# ML estimates for possibly hypothetical materials (not first-principles results)

With ML-HSE06 with spin–orbit coupling, we obtain for the InGaSb (In fraction 0.375)/InGaSb (In fraction 0.1875) heterojunction, (001) orientation, at the in-plane lattice constant of Cd₀.₅₆₂₅Mg₀.₄₃₇₅Te (remark: this method failed a lab check) a conduction band discontinuity ΔEc (positive if higher in In₀.₁₈₇₅Ga₀.₈₁₂₅Sb) of 0.02 eV.
Calculations on the single-layer SnSe₂/Tl(101̄0) interface with ML-r2SCAN+rVV10 with HSE06 band edges (remark: this method failed a lab check) yield an electron Schottky barrier of 0.05 eV.
Calculations on the AlGaAs (Al fraction 0.5625)/In₀.₂₅Al₀.₁₈₇₅Ga₀.₅₆₂₅As₀.₂₅Sb₀.₇₅ heterojunction, (001) orientation, at the in-plane lattice constant of GaSb with ML-HSE06 with spin–orbit coupling (remark: this method failed a lab check) yield a valence band discontinuity ΔEv (positive if higher in Al₀.₅₆₂₅Ga₀.₄₃₇₅As) of -0.39 eV.
Calculations on amorphous Ge36Sb24Se22Te18 with ML-r2SCAN+rVV10 (remark: a learned potential made the glass) yield a Young's modulus E of 30.3 GPa.
Calculations on CuAlO2 [P63/mmc] with ML-DFT (r2SCAN) yield a static dielectric constant κ of 9.0.
With ML-DFT (r2SCAN), we obtain for NiYSiC [No. 129] a shear modulus of 82 GPa.
With ML-r2SCAN+rVV10, we obtain for a-Al₂O₃-CaO-SiO₂ (molar ratio 24.2:38.5:37.3) (remark: a learned potential made the glass) a Young's modulus E of 86 GPa.
With ML-hybrid DFT (HSE06), we obtain for a-Ta₂O₅-SrO-GeO₂ (molar ratio 25:38.7:36.2) (remark: a learned potential made the glass) a predicted electronic gap counting tail states of 4.93 eV.
Calculations on the single-layer phosphorene/In(001) interface with ML-r2SCAN+rVV10 with HSE06 band edges (remark: this method failed a lab check) yield an electron Schottky barrier of 0.35 eV.
With ML-hybrid DFT (HSE06), we obtain for Ca12Ge3O16(OH)4 [P-4] a predicted electronic band gap of 5.44 eV.
Calculations on amorphous SiO2/HfO2 with an oxide layer of 75% Ho and 25% Zr with ML-DFT (r2SCAN) (remark: a learned potential made the glass; this method failed a lab check; the HfO2 is largely crystalline) yield a Vth change of -0.278 V.
Calculations on monolayer SnSe on TiC(100) with ML-r2SCAN+rVV10 yield a Wad (unrelaxed) of 0.75 J/m².
Calculations on Bi₄Sr₈O₁₇ [No. 8] with ML-DFT (r2SCAN) yield an E_f of -2.20 eV atom⁻¹.
Calculations on samarium replacing magnesium in Be₂MgSe₃ [No. 9] with ML-r2SCAN with HSE06 band edges (remark: further charges may be stable; 4f levels left out) yield a (0/-) acceptor level above the valence band of 3.41 eV.
With ML-r2SCAN+rVV10, we obtain for a-Te₇₆Sb₁₇Se₇ (remark: a learned potential made the glass) a Young's modulus E of 20.1 GPa.
With ML-DFT (r2SCAN), we obtain for GaSrSi [No. 194] an E_f of -0.55 eV atom⁻¹.
With ML-DFT (r2SCAN), we obtain for InCa₃KTe₄ [No. 164] a shear modulus of 17.5 GPa.
With ML-r2SCAN+rVV10, we obtain for amorphous Si50B26Zn16P8 oxide (remark: a learned potential made the glass) a Young's modulus E of 49.3 GPa.
Calculations on a (102)-oriented InPd₂K₂ surface [No. 36] with an ML model of the study of adsorption in HSE06+D4 (starting from r2SCAN's structures) yield an E_ads of OH (HSE06+D4) of -0.97 eV.
Calculations on amorphous W₇₈Ta₁₅Hf₇ alloy with ML-DFT (r2SCAN) (remark: a learned potential made the glass) yield a mass per unit volume of 16.65 g cm⁻³.
With ML-r2SCAN+rVV10 with HSE06 band edges, we obtain for I-4 ZnIn2Se4(100) on Pnma BaCl2(001) a valence band discontinuity ΔEv (positive if higher in ZnIn₂Se₄) of 0.75 eV.
Calculations on the ZnCdSe (Zn fraction 0.625)/InGaAs (In fraction 0.25) heterojunction, (001) orientation, at the in-plane lattice constant of Zn₀.₇₅Cd₀.₂₅Se with ML-HSE06 with spin–orbit coupling (remark: this method failed a lab check) yield a valence band discontinuity ΔEv (positive if higher in Zn₀.₆₂₅Cd₀.₃₇₅Se) of -0.84 eV.
With ML-DFT (r2SCAN), we obtain for the (01-11) surface of Li2RhAl2 [P-3m1] a surface energy per unit area of 0.89 J/m².
With ML-r2SCAN+U, we obtain for MoCuGe₄O₈ [No. 12] (at 300 K) an isotope-pure lattice thermal conductivity (LTC) of 7.2 W/m-K.
With ML-r2SCAN with HSE06 band edges, we obtain for MgGa₂ on a β-Ga₂O₃(100) substrate (remark: this method failed a lab check) an electron Schottky barrier of 0.08 eV.
With ML-DFT (r2SCAN), we obtain for a (111)-oriented AuRuY₂ surface [No. 123] a surface energy per unit area of 1.25 J/m².
With ML-DFT (r2SCAN), we obtain for La5PdSn2 [Pbam] a predicted electronic band gap of 0.00 eV.
Calculations on a Fm3̄m LiH(100)/P6₃/mmc MoTe₂(0001) junction with ML-r2SCAN+rVV10 with HSE06 band edges yield a valence band discontinuity ΔEv (positive if higher in LiH) of -0.10 eV.
Calculations on C₅H₁₁SnAs₃O₃ [No. 2] with ML-hybrid DFT (HSE06) yield a predicted electronic band gap of 3.93 eV.
Calculations on a-Al₂O₃-Y₂O₃ (45 mol% Y₂O₃, balance Al₂O₃) with ML-r2SCAN+rVV10 (remark: a learned potential made the glass) yield a per-atom formation energy of -3.53 eV atom⁻¹.
Calculations on the MgZnO (Mg fraction 0.125)/GaN heterojunction, (101̄0) orientation, at the in-plane lattice constant of GaN with ML-HSE06 with spin–orbit coupling (remark: this method failed a lab check) yield a valence band discontinuity ΔEv (positive if higher in Mg₀.₁₂₅Zn₀.₈₇₅O) of -0.04 eV.
With ML-DFT (r2SCAN), we obtain for a (110)-oriented Hf₂Rb₆SbCl₆F₁₃ surface [No. 6] an ionization potential of 6.80 eV.